According to ML-DFT (r2SCAN), triclinic KMoO11RbZr3 (space group P1) has an average electron effective mass of 10 mₑ.

At the ML-DFT (PBEsol) level, a (11-1) slab of monoclinic BaMgP2Zn (space group P2_1/c) shows a surface energy per unit area of 0.6 J m-2.

At the ML-DFT (r2SCAN) level, a neutral Ca vacancy in monoclinic Ba8Ca18Na2O6Ru3Y3 (space group P2_1/c) (Ca-rich) shows an E_form of 0.9 eV.

At the ML-r2SCAN+rVV10 level, LiBaAs (space group P63/mmc) (at 300 K) shows a lattice thermal conductivity κ_pure of isotopically pure material of 3 W/m-K.

According to ML-r2SCAN+rVV10 with HSE06 band edges, Zr on the Er site in Er2MgSe4 spinel (remark: further charges may be stable; 4f levels left out) has a trap level Et − Ev (+/0) of 1.8 eV.

At the ML-r2SCAN+rVV10 level, As–Se glass (52 at.% As and 48 at.% Se) (remark: a learned potential made the glass) shows a volumetric mass density of 4.5 g/cm3.

According to ML-DFT (r2SCAN), cubic Fe4Ge4YZr2 (space group Pm-3m) has a heat of formation of -0.4 eV per atom.

According to ML-DFT (r2SCAN), Co alloyed with Be (T = 500 K) has a free energy of solute segregation to grain boundaries of -0.3 eV.

At the ML model of a dielectric-dependent hybrid+SOC level, the β-(AlxGa1−x)2O3 (x = 0.625)/β-Al1.5In0.25Ga0.25O3 interface, (001) orientation, at the in-plane lattice constant of β-Ga2O3 (remark: this method failed a lab check) shows a conduction band offset ΔEc (positive if lower in β-Al1.25Ga0.75O3) of -0.2 eV.

At the ML-r2SCAN+rVV10 level, monoclinic Ge2H3NRb2 (space group P2_1/c) shows an effective mass (holes) of 1.5 mₑ.

At the ML-DFT (r2SCAN) level, cubic AlInNiRu (space group F-43m) shows a bulk modulus B of 177 GPa.

At the ML-r2SCAN+U level, monoclinic BiK3O6Ti (space group C2) shows an average electron effective mass of 0.9 mₑ.

At the ML-r2SCAN+rVV10 with HSE06 band edges level, the tetragonal NbAs(103)/cubic InAs(110) contact (remark: this method failed a lab check) shows an n-type barrier height of -0.3 eV.

At the ML-r2SCAN+rVV10 level, monoclinic Cr2S4Sr (space group P2_1/m) (temperature: 300) shows an isotropic average of the lattice thermal conductivity tensor at 300 K without isotopic disorder (phonon Boltzmann equation, r2SCAN meta-GGA) of 7 W/m-K.

At the ML-r2SCAN+rVV10 with HSE06 band edges level, the hexagonal MoSe2(0001)/monoclinic Ba3P14(10-1) heterojunction shows a valence band offset ΔEv (positive if lower in Ba3P14) of 0.2 eV.

At the ML-DFT (r2SCAN) level, monoclinic Cu8MgSb4Te9 (space group P2/m) shows a room-temperature resistivity of 76 μΩ-cm.